Surrogate-model predictions

When ThNi$_{2}$ (0001) deposited on PrMg (111) is calculated with ML-predicted r2SCAN+rVV10, the work of separation is 3.09 J/m².
We ran ML-predicted r2SCAN+rVV10 on cubic La (100) deposited on CuBSe$_{2}$ (110) (remark: this method failed a lab check: work of separation) and found that its work of separation is 1.66 J/m².